Formula; Symmetry; Functional; Result
MgFePd7Pt7; P4/mmm; ML-r2SCAN; plasma energy 5.31 eV
trigonal Ga12 In8 Pd2 Sc4 Zn1; P31m; ML-r2SCAN; plasma energy 4.04 eV
Y4GeSb2As; P2/m; ML-r2SCAN+rVV10; plasma energy 2.94 eV
tetragonal ordered TmZr₀.₅Ti₂.₅; I4/mmm; ML-r2SCAN; plasma energy 2.78 eV
tetragonal Mg5 Rh3 Zr2; P4/mmm; ML-r2SCAN; plasma energy 3.37 eV
Ca2Si12Ag2SnPd4; P1; ML-r2SCAN; plasma energy 2.99 eV
cubic Ag6 Au4 Mg1 Zn4; F4̄3m; ML-r2SCAN, from the Fermi surface; average plasma frequency ωp 7.24 eV
hexagonal Ge2 Mn3 Sc1; P6/mmm; ML-r2SCAN; plasma energy 2.54 eV
cubic Al1 Fe4 Ti4 V1; F4̄3m; ML-r2SCAN; plasma energy 2.57 eV
tetragonal Co1 Ru2 Sc3; I4₁/amd; ML-r2SCAN; plasma energy 4.54 eV
monoclinic C3 Co2 Ge3 Ru4 Sc3; C2/m; ML-r2SCAN; plasma energy 2.33 eV
monoclinic Hf3 Ni7 Pd14 Zr6; P2/m; ML-r2SCAN; plasma energy 2.81 eV